Machine-learning estimates (not first-principles results)

| Formula | Space group | Theory | Debye-averaged speed of sound [km s⁻¹] |
|---|---|---|---|
| YAlCr₆Ga₃C₃ | Cm | ML-r2SCAN | 4.35 |
| WRh₄Ir₂ | C2/m | ML-r2SCAN | 3.64 |
| Ca₂(CN₂)F₂ | C2 | ML-r2SCAN | 3.27 |
| GdFe₁₅NiGe₂₃ | P4mm | ML-r2SCAN | 3.51 |
| Bi₆MgO₈(SO₄)₂ | C2 | ML-r2SCAN | 2.19 |
| CrCu3As4 | Pm | ML-r2SCAN | 2.52 |
| GaSi₃Hf₃N | Pm | ML-r2SCAN | 3.50 |
| Ba₂Y(SiO₃)₂F₃ | P2₁ | ML-r2SCAN | 3.25 |
| Sc₂MnSi | Ama2 | ML-r2SCAN | 4.00 |
| Sc₃IrIn₃Sn₂ | P6̄2m | ML-r2SCAN | 2.74 |
| TiCo2Ir | P4/mmm | ML-r2SCAN | 3.17 |
| Sr2Y2Al8Ga4Pt4Rh | C2 | ML-r2SCAN | 2.98 |
| In2OsNCl5 | Pnma | ML-r2SCAN | 1.78 |
| NaRa3SbO6 | R-3c | ML-r2SCAN | 2.55 |
| Na₄Ca₂Zr₃SiO₁₂ | P2₁/c | ML-r2SCAN | 4.50 |
| CaZr₅Ag₆ | Cmmm | ML-r2SCAN | 2.22 |
| ZnGe(BO3)2 | R-3 | ML-r2SCAN | 4.96 |
| Ba₆Pt₂Co | P3̄1m | ML-r2SCAN | 1.29 |
| cuspidine-type Nd₄Ga₂O₉ | - | ML-r2SCAN | 3.33 |
| CaAu₂InAl | P4/nmm | ML-r2SCAN | 1.76 |
| HfCoAuAl | P3̄m1 | ML-r2SCAN | 2.77 |
| RaCa₂Al₆Ru₄ | Cmcm | ML-r2SCAN | 2.94 |
| Ca₂Ni₂₁Ga₆ | Fm3̄m | ML-r2SCAN | 3.21 |
| Zn₆CoPPd₆Pt₂ | C2/m | ML-r2SCAN | 2.36 |